Estimates from a network trained on simulations for real and hypothetical materials

| Crystal | Symmetry | Method | Remark | Result |
|---|---|---|---|---|
| Sc2CuAg | P4/mmm | ML-DFT-PBEsol | - | bulk resistivity at room temperature 20 μΩ·cm |
| MoO₃ (100)–TiAl (101) interface | - | ML-r²SCAN+rVV10 | this method failed a lab check | ideal work of separation 3.4 J/m2 |